Estimates from a network trained on simulations for materials that may not exist:

- Bi19CoAl37Sb3N16 (Cc, no. 9): ML-r²SCAN+rVV10 bulk modulus 67 GPa
- GaInMg4N (P3m1, no. 156): ML-r2SCAN bulk modulus 62 GPa